glassy ZrO₂-HfO₂-TiO₂ (41 mol% HfO₂ and 16 mol% TiO₂, balance ZrO₂); ML-r2SCAN with HSE06's shift (remark: a learned potential made the glass; this method failed a lab check); predicted Tauc gap 4.4 eV